* a-Fe<sub>42</sub>Ta<sub>31</sub>W<sub>27</sub>: ML-r²SCAN (remark: a learned potential made the glass; the modulus is about 15% above a fully relaxed glass's) tensile modulus 166 GPa
* non-crystalline Ge<sub>26</sub>Si<sub>17</sub>Te<sub>57</sub>: ML-r2SCAN+rVV10 (remark: a learned potential made the glass) tensile modulus 23 GPa
* non-crystalline Ge<sub>9</sub>Si<sub>43</sub>Te<sub>48</sub>: ML-r2SCAN+rVV10 (remark: a learned potential made the glass) tensile modulus 28 GPa
* non-crystalline 94.2ZrO<sub>2</sub>·5.8K<sub>2</sub>O: ML-r2SCAN+rVV10 (remark: a learned potential made the glass) tensile modulus 121 GPa
* non-crystalline 60.1SnO<sub>2</sub>·26.6In<sub>2</sub>O<sub>3</sub>·13.3Nb<sub>2</sub>O<sub>5</sub>: ML-r2SCAN+rVV10 (remark: a learned potential made the glass) tensile modulus 111 GPa
* a-Ca<sub>72</sub>La<sub>18</sub>Mg<sub>10</sub>: ML-r²SCAN (remark: a learned potential made the glass; the modulus is about 15% above a fully relaxed glass's) tensile modulus 19 GPa
* non-crystalline Hf<sub>0.93</sub>Si<sub>0.07</sub>O<sub>1.106</sub>N<sub>0.596</sub>: ML-r2SCAN+rVV10 (remark: a learned potential made the glass) tensile modulus 161 GPa
* amorphous Zn82Ta18 oxide: ML-r2SCAN+rVV10 (remark: a learned potential made the glass) tensile modulus 91 GPa